Compound & Theory & Remark & Barrier height Φ$_{Bn}$ [eV] \\
\hline
AlN(0001) contacted by TiNi$_{2}$Ga & ML-r2SCAN with HSE06 band edges & this method failed a lab check & 2.5 \\